YMg2Pd3(001) surface [P4/mmm]
functional: ML-r2SCAN meta-GGA
work function: 2.73 eV